Crystal; Space group; Functional; Result
monoclinic Cs₅ClBr₄; C2/m, #12; ML-r2SCAN+rVV10 shifted to the HSE06 gap; absorption coefficient at 589 nm from direct transitions 0.0 per μm
monoclinic InAuPt₆Ba₂; C2/m, #12; ML-DFT (r2SCAN); plasma frequency along the direction where it is highest 3.09 eV